Properties predicted by machine learning for possibly hypothetical materials (not calculations).

We ran ML-r2SCAN+rVV10 on CuZn(110) on YAlO3(010) (orthorhombic perovskite structure) (remark: this method failed a lab check) and found that its work of adhesion (at most twice the metal's surface energy) is 1.8 J/m².